Estimated by a model fitted to DFT

We ran ML-estimated r2SCAN+rVV10 on PtSi(011) on top of TmAu(111) and found that its work of separation is 3 J/m². We ran ML-estimated r2SCAN+rVV10 on Pm-3n Nb3Sn(111) on Pm-3m RuAl(111) and found that its work of separation is 6 J/m². When Al(100) on top of SrZn2P2(0001) is calculated with ML-estimated r2SCAN+rVV10 (remark: this method failed a lab check: work of separation), the work of separation is 1 J/m². When LiCoO2(10-14) on top of MgAl2O4(110) is calculated with ML-estimated r2SCAN+rVV10, the work of separation is 1.3 J/m². When CoSi2(110) on top of Cr3C2(001) is calculated with ML-estimated r2SCAN+rVV10, the work of separation is 4.2 J/m². We ran ML-estimated r2SCAN+rVV10 on Pm-3m TiRu(110) on Pbcn Mo2C(111) and found that its work of separation is 4.3 J/m². When WN(10-10) on top of Ba2Nb5O9(001) is calculated with ML-estimated r2SCAN+rVV10, the work of separation is 2.5 J/m². We ran ML-estimated r2SCAN+rVV10 on Co2Si(100) on top of SrWO4(112) (remark: this method failed a lab check: work of separation) and found that its work of separation is 1.4 J/m². We ran ML-estimated r2SCAN+rVV10 on Pt2Si3(0001) on top of Pd3Sn(100) and found that its work of separation is 3.6 J/m². We ran ML-estimated r2SCAN+rVV10 on Ir(111)/YAlO3(001) (orthorhombic perovskite structure) (remark: this method failed a lab check: a work of adhesion's change between two substrates) and found that its work of separation is 1.6 J/m². When Pt2Ge3(001) on top of NbP(001) is calculated with ML-estimated r2SCAN+rVV10, the work of separation is 3.6 J/m². When YbSi2(10-11) on top of Mg(0001) is calculated with ML-estimated r2SCAN+rVV10, the work of separation is 1.3 J/m². We ran ML-estimated r2SCAN+rVV10 on TbHg(111) on top of Rh(111) and found that its work of separation is 3.8 J/m². When Ag(110) on top of TiSi2(021) (Cmcm) is calculated with ML-estimated r2SCAN+rVV10, the work of separation is 2 J/m². We ran ML-estimated r2SCAN+rVV10 on ScAlN2(110) [wurtzite (10-10)] on top of RuSi(110) and found that its work of separation is 2.7 J/m². We ran ML-estimated r2SCAN+rVV10 on Pr2O2S(01-11) on top of TlBiS2(01-12) and found that its work of separation is 0.7 J/m². We ran ML-estimated r2SCAN+rVV10 on Ti3AlN(110) on top of AgAlO2(10-10) (remark: this method failed a lab check: work of separation) and found that its work of separation is 3.4 J/m². When P63/mmc Re(10-10) on I4/m Ta4N5(100) is calculated with ML-estimated r2SCAN+rVV10, the work of separation is 3.6 J/m². We ran ML-estimated r2SCAN+rVV10 on CuPd(110)/Si-terminated RuSi(111) (caesium chloride structure) (remark: this method has passed no lab check, and failed one on pairs that react) and found that its work of separation is 3.7 J/m². We ran ML-estimated r2SCAN+rVV10 on Pt(110) on top of Sr2NI(10-14) (remark: this method failed a lab check: work of separation) and found that its work of separation is 2 J/m². We ran ML-estimated r2SCAN+rVV10 on Pnma Co2Si(100) on Pm-3m K3OI(110) (remark: this method failed a lab check: work of separation) and found that its work of separation is 0.8 J/m². When IrO2(110) on top of ZrSe3(001) is calculated with ML-estimated r2SCAN+rVV10 (remark: this method failed a lab check: work of separation), the work of separation is 0.7 J/m². When I4/mcm RbN3(101) on P-3m1 HfSe2(0001) is calculated with ML-estimated r2SCAN+rVV10, the work of separation is 0.2 J/m². We ran ML-estimated r2SCAN+rVV10 on Fd-3m ScNi2(111) on P63/mmc Zr(0001) and found that its work of separation is 4.4 J/m². We ran ML-estimated r2SCAN+rVV10 on BaAgP(10-10) on top of CaGa4O7(100) and found that its work of separation is 1 J/m². When C2/m Sc2Si2O7(010) on P42/mnm NiF2(100) is calculated with ML-estimated r2SCAN+rVV10, the work of separation is 1 J/m². We ran ML-estimated r2SCAN+rVV10 on I4/mcm Ba3SiO5(112) on P2/c InTaO4(110) and found that its work of separation is 1.2 J/m². We ran ML-estimated r2SCAN+rVV10 on Hf2Te(001) on top of ZrH2(101) and found that its work of separation is 1.3 J/m². When P63/mmc Ti(0001) on R-3m NaHF2(11-20) is calculated with ML-estimated r2SCAN+rVV10 (remark: this method failed a lab check: work of separation), the work of separation is 0.9 J/m². We ran ML-estimated r2SCAN+rVV10 on Fm-3m Al(111) on P4/nmm ZrS(001) and found that its work of separation is 0.7 J/m². When cubic ZrO2(111) on top of RbErO2(0001) is calculated with ML-estimated r2SCAN+rVV10, the work of separation is 0.3 J/m². We ran ML-estimated r2SCAN+rVV10 on CoSi2(110) on top of LaRu2(111) and found that its work of separation is 2.9 J/m².